Estimates for ideal, clean interfaces

{"formula": "trigonal SrSb2O6(10-12) covered by fcc Rh(111)", "xc": "ML-predicted r2SCAN+rVV10", "remark": "this method failed a lab check: work of separation", "work of separation [J/m²]": 1.48}
{"formula": "BeAl2O4(100) with a Sr(111) overlayer", "xc": "ML-predicted r2SCAN+rVV10", "remark": "this method failed a lab check: a work of adhesion's change between two substrates", "work of separation [J/m²]": 1.85}
{"formula": "fluorite CaF2(111) covered by monoclinic Ta2Se3(10-1)", "xc": "ML-predicted r2SCAN+rVV10", "remark": "this method failed a lab check: work of separation", "work of separation [J/m²]": 0.37}
{"formula": "CsCl-type ThTe(110) covered by orthorhombic Cr3C2(100)", "xc": "ML-predicted r2SCAN+rVV10", "work of separation [J/m²]": 3.46}
{"formula": "hexagonal GaN(0001)A covered by monoclinic Co2Al9(101)", "xc": "ML-predicted r2SCAN+rVV10", "remark": "this method failed a lab check: work of separation", "work of separation [J/m²]": 3.46}
{"formula": "cubic LaCd(100) covered by tetragonal CrO2(100)", "xc": "ML-predicted r2SCAN+rVV10", "work of separation [J/m²]": 3.99}
{"formula": "tetragonal Si3Ge(112) [diamond structure (110)] covered by cubic ZnS(100)", "xc": "ML-predicted r2SCAN+rVV10", "work of separation [J/m²]": 1.68}
{"formula": "HfC(110) with an Al3Sc(111) overlayer", "xc": "ML-predicted r2SCAN+rVV10", "remark": "this method has passed no lab check, and failed one on pairs that react", "work of separation [J/m²]": 4}
{"formula": "R-3m CaCN2(11-20) on Pnnm RuSb2(010)", "xc": "ML-predicted r2SCAN+rVV10", "work of separation [J/m²]": 0.45}
{"formula": "P42/mnm MgSb2O6(001) on P63mc MgTe(10-10)", "xc": "ML-predicted r2SCAN+rVV10", "work of separation [J/m²]": 1.57}
{"formula": "hexagonal BaAg5(0001) covered by L21 Co2FeAl(110)", "xc": "ML-predicted r2SCAN+rVV10", "work of separation [J/m²]": 2.47}
{"formula": "hexagonal Ru(0001) covered by cubic Mo3Ga(111)", "xc": "ML-predicted r2SCAN+rVV10", "work of separation [J/m²]": 5.18}
{"formula": "rutile IrO2(101) covered by tetragonal ZrH2(101)", "xc": "ML-predicted r2SCAN+rVV10", "work of separation [J/m²]": 4.19}
{"formula": "tetragonal SrS2(112) covered by tetragonal SrGa4(101)", "xc": "ML-predicted r2SCAN+rVV10", "remark": "this method failed a lab check: work of separation", "work of separation [J/m²]": 1.4}
{"formula": "Pm-3m RuAl(110) on I-42d CuInTe2(110)", "xc": "ML-predicted r2SCAN+rVV10", "remark": "this method failed a lab check: work of separation", "work of separation [J/m²]": 2.01}
{"formula": "cubic GaSb(111)B covered by L12 Ni3Si(111)", "xc": "ML-predicted r2SCAN+rVV10", "remark": "this method failed a lab check: work of separation", "work of separation [J/m²]": 2.16}